Values estimated by a neural network for real and hypothetical materials (not calculations):

ML-DFT-r2SCAN gives Rb2NiCo2S4 (Fmmm) (remark: without LO-TO splitting) a highest zone-center phonon frequency of 370 cm-1.
ML-DFT-HSE06 predicts that monoclinic Hf₃Pb₂S₁₄Tm₄ (Cm, No. 8) (remark: 4f levels left out) has a predicted band gap of 2.28 eV.
ML-DFT-r2SCAN gives the Ag₃Zn/a-HfO₂ interface (remark: a learned potential made the glass) a unrelaxed work of separation of 0.71 J/m².
an ML model of a dielectric-dependent hybrid with spin–orbit coupling predicts that the NaSbO₃/CaHfO₃ interface, pseudomorphic on Ba₀.₅Pb₀.₅TiO₃(001) (remark: this method failed a lab check) has a hole barrier from the first layer into the second of -0.38 eV.